Compound  Space group  Functional  Result
La2Ga5Si  Cmcm, no. 63  ML-DFT-r2SCAN  smallest principal Drude plasma energy ħω_p 2.57 eV
SrHf2Ag5Te3MoF14  P21, no. 4  ML-r²SCAN+rVV10 shifted to the HSE06 gap  refractive index at 589 nm 2.29